Surrogate-model predictions

[estimated HSE06] bixbyite In2O3, Mn replacing an In atom beside Ca at an In site: association energy for Ca_In(0) + Mn_In(+1) → Ca_In–Mn_In(+1) = 0.93 eV
[ML-predicted HSE06] 4H-SiC (P63mc), vacancy of C next to interstitial F (remark: shallow levels aren't counted): ε(+2/+1) above the valence band maximum = 0.5 eV
[ML-predicted HSE06] GaAs (F-43m), interstitial Fe diffusion, zinc-blende, charge +2: kinetic barrier to long-range diffusion = 0.63 eV
[ML-r2SCAN] HfO2 (Pca21), Au interstitial [+1], polar orthorhombic: migration barrier = 1.25 eV
[ML-HSE06] bulk 2H-WSe2, Ni at an interstitial site immediately neighbouring Al occupying one W site: association energy for Al_W(-1) + Ni_i(+1) → Al_W–Ni_i(0) = 0.81 eV
[surrogate HSE06] zinc-blende SiGe (F-43m), O_i defect and N at a site normally held by Si side by side, an ordered alloy (remark: shallow levels aren't counted): energy of the 0/-1 transition above the valence band top = 0.63 eV
[ML-HSE06] rutile (TiO2), substitutional fluorine on the oxygen sublattice beside boron at a titanium site (remark: shallow levels aren't counted): thermodynamic charge transition level (+2/+1) from the valence band = 0.41 eV
[ML-HSE06] La2O3, mobile interstitial Ta with charge +3, hexagonal: activation energy for migration = 1.9 eV
[surrogate HSE06] corundum (Al2O3), Se replacing an O atom beside a Cl atom occupying an O site (remark: shallow levels aren't counted): position of the +1/-1 level above the VBM = 7.6 eV
[ML-estimated HSE06] cubic diamond (C), Si on C's site next to interstitial Cr (remark: shallow levels aren't counted): transition level above valence band (+1/0) = 3.65 eV
[estimated HSE06] monoclinic ZrO2, Ti at a Zr site beside Ti on the Zr site (remark: shallow levels aren't counted): energy of the +1/0 transition above the valence band top = 0.45 eV
[ML-estimated HSE06] bulk 2H-WS2, C interstitial beside a Lu_W substitution: complex binding energy for total charge 0 = 0.99 eV